# A fitted model's guesses (not calculations)

ML-r2SCAN meta-GGA predicts that the (010) surface of copper cadmium germanium sulfide (space group Pmc2₁, No. 26) has a specific surface energy of 0.24 J/m².

ML-r2SCAN meta-GGA gives a stack with a mixed oxide of lithium (75%) and lead (25%) between amorphous SiO₂ and amorphous HfO₂ (remark: a learned potential made the glass; this method failed a lab check; the HfO2 is largely crystalline) a V_th shift of -0.993 V.

ML-DFT (PBEsol) gives the manganese palladium sulfide Mn₂Pd₁₄S₇ (space group Fmm2, No. 42) a rigidity modulus of 37.0 GPa.

ML-r2SCAN meta-GGA predicts that crystalline HfWN2 on amorphous ZrO2 with 4.5 O/nm² between them (remark: a learned potential made the glass) has an ideal work of separation with unrelaxed surfaces of 5.10 J/m².

ML-r2SCAN meta-GGA predicts that S4 Si1 Zn2 (space group I4̄, No. 82) (temperature: 300) has a Tr(κ_L)/3 of the isotopically pure material at 300 K (BTE, r2SCAN functional) of 11.8 W/(m·K).

ML-r2SCAN meta-GGA gives Ba₆La₄Zn₁₀Sn₅ intermetallic (space group I4̄m2, No. 119) a ħω_p of 1.61 eV.

ML-r²SCAN+rVV10 gives B4 O12 Si2 Sn1 (space group C2/m, No. 12) a hole mass of 3.5 mₑ.

ML-r2SCAN meta-GGA gives a neutral missing oxygen atom in cesium rubidium uranium oxide Cs₃Rb₂UO₆ (space group C2/m, No. 12) (O-rich) a formation energy E_f of 3.07 eV.

ML-r²SCAN+U and HSE06 gives La4FeO8 (space group Cmmm) a static relative permittivity of 25.2.

ML-r²SCAN, quasi-harmonic to first order predicts that Gd2 O9 Se1 Zr2 (space group P2₁2₁2₁, No. 19) has a mean linear thermal expansion coefficient at 300 K from r2SCAN of 7.8 ppm/K.

ML-r2SCAN meta-GGA predicts that a crystalline Hf₃TaN₄/alumina stack (remark: a learned potential made the glass) has an ideal work of separation with unrelaxed surfaces of 0.98 J/m².

ML-r2SCAN meta-GGA gives LaGa₂ on cadmium sulfide (0001̄) an interface energy per unit area of -1.21 J/m².

ML-r2SCAN meta-GGA predicts that NdAgSe2 (space group P212121) has an E_f of -1.45 eV atom⁻¹.

ML-r²SCAN+rVV10 predicts that I4/mcm barium ditelluride (101) on top of P6₃/mmc Ta₄AlC₃ (0001) (remark: this method failed a lab check) has an ideal work of separation (W_sep) of 2.50 J/m².

ML-r²SCAN+rVV10 predicts that the (112̄0) surface of rubidium aluminum tin phosphide RbAl₃SnP₄ (space group P3m1, No. 156) has a specific surface energy of 0.91 J/m².

ML-r2SCAN meta-GGA predicts that non-crystalline Ta₁₄Si₉.₄Y₉.₁O₆₇.₅ (remark: a learned potential made the glass) has a formation energy per atom (ΔE_f) of -3.18 eV atom⁻¹.

ML-GW (G0W0@HSE06) gives Au1 B1 S2 (space group I4̄2d, No. 122) an estimated band gap E_g of 2.60 eV.

ML-r²SCAN+rVV10 predicts that C8H7ClO3 (space group P21) has an estimated band gap E_g of 3.32 eV.

ML-r2SCAN meta-GGA predicts that the barium magnesium iridium oxide Ba₃MgIr₂O₉ (space group I4/m, No. 87) (remark: without LO-TO splitting) has a top zone-centre optical mode of 736 cm-1.

ML-HSE06 + SOC predicts that germanium/Si₀.₂₁₈₇₅Ge₀.₇₅Sn₀.₀₃₁₂₅ (substrate: Si₀.₅Ge₀.₅(001)) (remark: this method failed a lab check) has a CBM of the second layer relative to the first layer of -0.09 eV.

ML-r2SCAN meta-GGA gives TiCrS (space group Pnma) a ħω_p of 2.06 eV.

ML-r²SCAN+rVV10 gives Fm3̄m tantalum carbide (100) on top of Ia3̄ scandium oxide (100) (remark: this method failed a lab check) an ideal work of separation (W_sep) of 1.35 J/m².

an ML model of the study of adsorption in HSE06 (starting from r²SCAN's structures) gives the (105) surface of thorium cobalt germanide ThCo₂Ge₂ (space group Immm, No. 71) an energy of hydrogen adsorption with the Heyd–Scuseria–Ernzerhof (HSE06) functional of -0.51 eV.

ML-r2SCAN meta-GGA predicts that LuSrAsSe (space group P3m1) has a r2SCAN-calculated ε_inf of 7.59.

ML-r²SCAN+D3 gives non-crystalline SiSbSe (atomic ratio Si:Sb:Se = 10:11:79) (remark: a learned potential made the glass) a formation energy per atom (ΔE_f) of -0.12 eV atom⁻¹.

ML-r²SCAN+rVV10 gives dilute-limit Rh incorporation in carbon (space group P6₃/mmc, No. 194) a solution energy relative to the elemental solute of 5.53 eV.

ML-r2SCAN meta-GGA predicts that amorphous Y55Al39W6 oxide (remark: a learned potential made the glass) has a static dielectric constant of 15.0.

ML-r2SCAN meta-GGA predicts that Y3Ti on amorphous SiO2 (remark: a learned potential made the glass) has an ideal work of separation with unrelaxed surfaces of 3.59 J/m².

ML-r2SCAN meta-GGA gives La and Al on each other's sites in LaCo3Al3 (space group P4/nmm) (charge: 0) a site-exchange energy for two neighboring atoms of 2.51 eV.

ML-r2SCAN meta-GGA gives the aluminum lead oxide Al₂Pb₄O₁₁ (space group P1̄, No. 2) a r2SCAN-calculated ε_inf of 5.49.

ML-r²SCAN with HSE06's shift gives amorphous Ti45Hf41B14 oxynitride with 30% N (remark: a learned potential made the glass; this method failed a lab check) an estimated E_g (Tauc) of 3.30 eV.

ML-r2SCAN meta-GGA gives the Rh host with Te solute at T = 550 K a ΔG_seg (bulk → GB) of -0.93 eV.